Neural-network predictions (not simulated directly).

With ML-r2SCAN, we obtain for Zr4Rh3Pd [Pm] a Pugh's ratio B/G of 4.28.
Calculations on SmMg3Cu3 [I4/mmm] with ML-r2SCAN yield an absorptive part of the interband relative permittivity at 2 eV of 13.7.
With ML-r2SCAN, we obtain for Pr3SbO7 [Cmcm] a Θ_D from the first moment of the phonon DOS of 606 K.
With ML-HSE06 + spin-orbit coupling, we obtain for In0.25Al0.75As/InP, pseudomorphic on ZnSe(001) a predicted E_g(In0.25Al0.75As) of 1.79 eV.
Calculations on La3Bi [I4/mmm] with ML-r2SCAN yield a largest principal value of ω_p of 4.29 eV.
Calculations on BeCrP2O7 [P21] with ML-r²SCAN+U yield a universal anisotropy index A^U of 0.97.
With ML-r²SCAN+rVV10, we obtain for TlSnP2Se6 [C2] a Poisson's ratio ν of 0.290.
With ML-r²SCAN+rVV10, we obtain for La2Sc2Ge11Te6S14 [C2] a universal anisotropy index A^U of 1.12.